# Surrogate-model predictions (not first-principles results)

When a TaRh₃/AlN(0001̄) stack is calculated with ML-DFT-r2SCAN, the energy per unit interface area is 2.4 J/m². We ran ML-r2SCAN with HSE06's shift on melt-quenched amorphous strontium silicon oxynitride (Sr₀.₈Si₀.₂O₀.₄₈N₀.₄₈) (remark: a learned potential made the glass; this method failed a lab check) and found that its predicted Tauc gap is 2.7 eV. When Ca2TaIrO6 [P21/c] is calculated with ML-r2SCAN+U (remark: without LO-TO splitting), the highest Γ-point phonon frequency is 804 cm^-1. We ran ML-r2SCAN+rVV10 on Br₄In₆PRuTe₈ [P1̄] and found that its CBM effective mass is 2.7 m_0. We ran ML-r2SCAN+U on CsF₇Pu₂ [Cmmm] and found that its incompressibility is 60 GPa. We ran ML-DFT-r2SCAN on a ScIr/BeTe(001) stack and found that its energy per unit interface area is 0.6 J/m². When As₂NbO₇ [Pna2₁] is calculated with ML-DFT-HSE06, the predicted energy gap is 3.1 eV. When the Sn–Pt exchange defect in Pt₁₆S₁₅Sn₁₆ [R3] (charge: 0) is calculated with ML-DFT-r2SCAN, the formation energy of a close antisite pair is 2.9 eV. We ran ML-DFT-r2SCAN on a neutral vacant gallium site in Al₃GaP₄ [P4̄3m] (Ga-rich) and found that its defect formation enthalpy ΔH_f is 5.2 eV. When Ba3La5P6N3 [P21] is calculated with ML-r2SCAN+rVV10, the heat of formation is -1.4 eV atom⁻¹. When HfLaN₁₀Ta₃Ti₂ [Amm2] is calculated with ML-DFT-r2SCAN (remark: without LO-TO splitting), the highest Γ-point phonon frequency is 852 cm^-1. When ZrTa5TiV5C8 [P2/c] is calculated with ML-DFT-r2SCAN, the room-temperature resistivity is 36 micro-ohm cm. When amorphous Sb25Te26Se49 is calculated with ML-r2SCAN+rVV10 (remark: a learned potential made the glass), the E_form is -0.1 eV atom⁻¹. We ran ML-r2SCAN+D4 on Ga₂NbV [P4/mmm] and found that its heat of formation is -0.3 eV atom⁻¹. We ran ML-DFT-HSE06 on the Be₇HgTe₈ (110) surface [F4̄3m] (from the bulk band edges) and found that its VBM depth below vacuum is 5.4 eV. We ran ML-DFT-HSE06 on CaTe₄Y₂ [Pm] and found that its predicted energy gap is 1.2 eV. When the MnMo₂Zr (111) surface [P4/mmm] is calculated with ML-DFT-r2SCAN, the workfunction is 4.1 eV. When Au₆ScSi₂ [P4/mmm] is calculated with ML-DFT-r2SCAN, the predicted energy gap is 0.0 eV. When melt-quenched amorphous La₀.₄₁Ti₀.₃₉Mg₀.₁₃Y₀.₀₇Ox is calculated with ML-r2SCAN+rVV10 (remark: a learned potential made the glass), the E_form is -3.5 eV atom⁻¹. We ran ML-DFT-r2SCAN on La₈Mg₁₈Sc₉ [I4mm] and found that its shear modulus is 23 GPa. When Na₃NpS₄Se₂Sn₂ [C2/m] is calculated with ML-r2SCAN+rVV10 (remark: without LO-TO splitting), the highest Γ-point phonon frequency is 272 cm^-1. We ran ML-r2SCAN+rVV10 on Tl(0001) on LiTaO3(11−20) (lithium niobate structure) (remark: this method failed a lab check) and found that its interfacial cleavage energy is 0.4 J/m². We ran ML-DFT-r2SCAN on the Al₄S₉SrZn₂ (100) surface [P4] and found that its VBM depth below vacuum is 6.2 eV. We ran ML-DFT-r2SCAN on Li₂O₄U [Pnma] (at 300 K) and found that its lattice thermal conductivity without isotope scattering is 3.0 W m⁻¹ K⁻¹.